Rough figures, taken from calculations and perturbed at random

Crystal & Space group & System & Method & Remark & Result \\
\hline
monoclinic zirconium oxide & - & Ga-vacancy pair ($\mathrm{Ga_{Zr}}$–$\mathrm{V_{O}}$) & approximate HSE06 hybrid DFT & - & pairing energy ($\mathrm{Ga_{Zr}}^{1-}$ + $\mathrm{V_{O}}^{1-}$ + e⁻ → ($\mathrm{Ga_{Zr}}$–$\mathrm{V_{O}}$)$^{3-}$, energy released on pairing) 1.26 eV \\
diamond cubic Si & Fd-3m & Bi on Si's site next to Se on Si's site & approximate HSE06 hybrid DFT & - & pairing energy (Fermi energy at the valence band edge, energy released on pairing) -0.91 eV \\
BN & F-43m & Si on B's site next to a vacancy of B & approximate HSE06 hybrid DFT & - & pairing energy ($\mathrm{Si_{B}}^{1+}$ + $\mathrm{V_{B}}^{0}$ → ($\mathrm{Si_{B}}$–$\mathrm{V_{B}}$)$^{1+}$, energy released on pairing) 0.08 eV \\
4H-carborundum & - & vacancy-H pair ($\mathrm{V_{Si}}$–$\mathrm{H_{i}}$) & approximate HSE06 hybrid DFT & v_Si–H_i(+1) can rearrange into a lower defect; v_Si–H_i can rearrange into a lower defect; at or just beyond a band edge in HSE06 & charge-state transition level (1+/0) under the CBM 3.18 eV \\
monoclinic hafnium dioxide & P2$_1$/c & Sc-Sc pair ($\mathrm{Sc_{Hf}}$–$\mathrm{Sc_{Hf}}$) & approximate HSE06 hybrid DFT & - & pairing energy (Fermi energy at mid-gap, energy released on pairing) -0.2 eV \\
HfZrO$_4$ (hafnium zirconate) & Pc & F-Ga pair ($\mathrm{F_{O}}$–$\mathrm{Ga_{Hf}}$), alloy in an ordered configuration & approximate HSE06 hybrid DFT & - & pairing energy (neutral defects, energy released on pairing) 4.84 eV \\
rutile germanium oxide & P4$_2$/mnm & vacancy-H pair ($\mathrm{V_{O}}$–$\mathrm{H_{i}}$) & approximate HSE06 hybrid DFT & the atom fills the vacancy & pairing energy (neutral defects, energy released on pairing) 1.52 eV \\
GaAs & F-43m & Mo migration by the interstitial mechanism, zinc-blende, charge +2, unpaired electrons: 2 & approximate r2SCAN meta-GGA & If the spin changes on the way, to 4 unpaired electrons, the barrier in r2SCAN could be as low as 1.17 eV; If the spin changes on the way, to 4 unpaired electrons, the barrier in HSE06 could be as low as 1.20 eV & barrier to long-range migration in three dimensions 1.83 eV \\